Estimates, from a fitted model

# ML-estimated electronic permittivity; ML-estimated mean atomic volume [Å³]; ML-estimated band gap [eV]; ML-estimated ε_0
LaTi0.1V0.9S4 (space group #141) is 7.2, 22.9, 1.37, 14.6
In2FeTe4 is 9.5, 32.1, 0.92, 13.8
Li0.84Na0.16BrO3 is 2.89, 13.73, 5.69, 6.6
SiRhO5N is 3.84, 12.51, 2.53, 6.1
ZrPCl is 7.2, 22.9, 1.40, 17.2
TlHgBr2 is 5.0, 31.6, 2.70, 23.6
EuGe4N7Sc (space group P63mc) is 5.5, 12.47, 2.61, 14.3
GaK3N2 is 3.99, 20.3, 1.56, 10.9
TiCs2S2.55O0.45 is 4.05, 30.7, 2.33, 11.1
Zn6Ge3W2N12 is 5.7, 12.41, 2.76, 12.4
SnCu2PbSe4 is 10.9, 25.0, 0.98, 17.0
LiTe3Cl13 is 3.99, 28.7, 3.19, 8.9
BH8Ca2K is 2.99, 12.15, 4.80, 7.1
Sc0.04Y0.96H3 (space group #62) is 6.8, 9.55, 2.62, 17.1
CrSeO3 is 4.24, 12.34, 3.04, 9.0
SiPd2O6 is 7.2, 10.80, 1.72, 9.7
Pb3MgI2O9 is 4.73, 15.99, 3.33, 25.2
Nb2NiS5 is 22.7, 18.30, 0.28, 24.4
Cd0.9Zn0.1F2 is 2.41, 12.81, 6.73, 8.7
Sc3SbF14 is 2.06, 14.42, 6.75, 6.7
CeO0.2S1.8 is 7.3, 22.1, 1.89, 17.1
Zr0.8Y0.2O1.9 is 4.54, 12.07, 5.06, 23.9
Al0.28Sn0.028Pb0.012La0.68N is 7.0, 15.51, 2.30, 30.6
LaMnAsS is 9.2, 23.2, 0.92, 18.5